At the ML-DFT-r2SCAN level, Al2In12Ru3Au7 intermetallic (space group P4122) shows an energy of formation of -0.24 eV per atom.
At the ML-DFT-r2SCAN level, LaYO3 (lanthanum yttrium oxide) (space group Pnma) shows an electronic permittivity of 4.25.